Properties predicted by machine learning for materials that may not exist:

[ML-r2SCAN] Au2Pd9Zr (Im-3m): predicted VBM–CBM gap = 0.0 eV
[an ML model of the study of adsorption in HSE06 (starting from r2SCAN's structures)] BaCuScTe3 (001) (Pmmn): H adsorption energy (HSE06) = 1.1 eV
[ML-HSE06] H (R-3m), H vacancy (remark: further charges may be stable): transition level ε(0/-) measured from the VBM = 2.9 eV
[ML-r2SCAN] Li3Ca2AuO6 (P321): predicted VBM–CBM gap = 2.4 eV
[ML-r2SCAN] CrFeO4Rh (Imma): static ε_r = 13
[ML-r2SCAN] MgPd2Tm2 (P4/mbm): incompressibility = 88 GPa
[ML-r2SCAN with HSE06 band edges] N2SiSr (P21/c), sulfur substitutional on nitrogen (S_N), at the allowed chemical potentials that minimize its formation energy (remark: further charges may be stable): defect formation energy with E_F halfway between the VBM and CBM = 3.3 eV
[ML-r2SCAN+U+rVV10] Br8Fe3Se2Ti (P2): incompressibility = 15 GPa
[ML-r2SCAN+rVV10] AlGa3N4(010) [wurtzite (11-20)] with a CaF2(110) overlayer (remark: this method failed a lab check): W_sep = 1.0 J/m2
[ML-r2SCAN+rVV10] Ba3SnO(110) with a BaZnF4(010) overlayer (remark: this method failed a lab check): W_sep = 0.8 J/m2
[ML-r2SCAN+rVV10 with HSE06 band edges] F-43m GaP(110) on Imma MgB7(011): valence band offset (GaP relative to MgB7) = -0.2 eV
[ML-r2SCAN] BiMgRh (110) (P41212): ΔE_C* (r2SCAN) = 3.1 eV
[ML-r2SCAN+rVV10] melt-quenched amorphous (Ta2O5)0.37(TiO2)0.507(HfO2)0.123 (remark: a learned potential made the glass): ΔE_f = -3.2 eV atom⁻¹
[ML-r2SCAN] Al4O9Ra3 (P21): electronic dielectric constant = 3.1
[ML-r2SCAN] FePd2Pt5 (100) (P4/mmm): surface energy per unit area = 2.1 J/m2
[ML-r2SCAN+rVV10] HfPd4Zn3 (102) (P4/mmm): workfunction = 4.5 eV
[ML-r2SCAN] ordered Mg0.5Zn0.5TeO3 (R-3m): rigidity modulus = 30 GPa
[ML-r2SCAN] Cu3InO6 (Cmmm), copper–indium anti-site defect pair, charge: 0: swap energy ΔE_swap for two nearby atoms = 0.9 eV
[ML-RPBE] AsNiRh (111) (P4/nmm): E_ads of CO (RPBE) = -1.6 eV
[ML-r2SCAN] Ca3N2 (Ia-3), temperature: 300: directionally averaged lattice thermal conductivity κ_l at 300 K for a monoisotopic composition (Peierls–Boltzmann equation, r2SCAN) = 7 W/m-K
[ML-HSE06 with spin–orbit coupling] GaAs0.625P0.375/AlAs on MgS(110) (remark: this method failed a lab check): conduction band offset (AlAs relative to GaAs0.625P0.375) = -0.1 eV
[ML-r2SCAN+rVV10 with HSE06 band edges] Al5C3N(0001) with a Nb(110) overlayer (remark: this method failed a lab check): electron barrier height = 0.5 eV
[ML-r2SCAN] PtS8Sn3 (P-3m1): hole mass = 1.2 m_0
[ML-r2SCAN and r2SCAN+rVV10] ordered Ba0.25Sr0.75O (Cmmm): static ε_r = 24